Estimated by a model fitted to DFT

{"formula": "elemental silicon (Si)", "case": "Si self-interstitial neighboring a Si self-interstitial (Si_{i}–Si_{i})", "xc": "ML-estimated hybrid DFT (HSE06)", "binding energy (positive if they attract) (Si_i(0) + Si_i(0) → Si_i–Si_i(0)) [eV]": 3.64}
{"formula": "rutile GeO2", "sg": "P42/mnm", "case": "Cd on Ge's site next to Ga on Ge's site", "xc": "estimated hybrid DFT (HSE06)", "binding energy (positive if they attract) (between neutral defects) [eV]": 0.68}
{"formula": "garnet Y3Al5O12", "sg": "Ia-3d", "case": "interstitial Lu diffusion, 3+ charge state", "xc": "ML-estimated DFT (r2SCAN)", "migration barrier [eV]": 1.39}
{"formula": "beta-trisilicon tetranitride", "sg": "P6_3/m", "case": "Mg-for-Si substitution neighboring a C-for-Si substitution (MgSi–CSi)", "xc": "ML-predicted hybrid DFT (HSE06)", "binding energy (positive if they attract) (C_Si(0) + Mg_Si(-2) → C_Si–Mg_Si(-2)) [eV]": 0.62}